Values estimated by a neural network (not calculations).

ML-r2SCAN+U and HSE06 run on FeTaO₃F in P1̄, no. 2 finished: ε_inf = 3.7
ML-DFT (r2SCAN) run on Zn3Ti2O7 in Cmc21, (110) surface, from the bulk band edges finished: ionisation energy = 6.9 eV
ML-DFT (r2SCAN) run on Ba₃Y₃Hf₂Al₂Cu₂ in Pmm2, no. 25 finished: estimated band gap = 0.0 eV
ML-r2SCAN+rVV10 run on AgAlSe₂(110)/TaSi₂(0001) (remark: this method failed a lab check) finished: interface separation energy = 1.5 J/m^2
ML-r2SCAN+D4 run on Mn4Al3Ge7S11 in Pnnm, (120) surface finished: surface energy γ = 0.7 J/m^2
ML-DFT (r2SCAN) run on Sn in Ta at 900 K finished: ΔG_seg at grain boundaries = -0.4 eV
ML-r2SCAN+rVV10 run on a-Ta₀.₅₃Si₀.₃₈Hf₀.₀₉O₂.₂₆₅ (remark: a learned potential made the glass) finished: per-atom formation energy = -3.0 eV atom⁻¹
ML-optB86b-vdW run on TaWBC in Cmcm, no. 63 finished: E_f = -0.5 eV atom⁻¹
ML-DFT (r2SCAN) run on Rh on CdSe(000-1) finished: specific interfacial energy = 1.0 J/m^2
ML-r2SCAN+rVV10 run on Cs2Mg3SnP4 in Cm finished: estimated band gap = 0.5 eV
ML-BEEF-vdW, on RPBE's structures run on Ba₈Pt₄Au intermetallic in Cm, no. 8, (010) face finished: E_ads(N) from BEEF-vdW = 0.0 eV
ML-r2SCAN+rVV10 run on a-Sr₀.₈₉Si₀.₁₁O₁.₁₁ (remark: a learned potential made the glass) finished: density = 4.3 g/cm3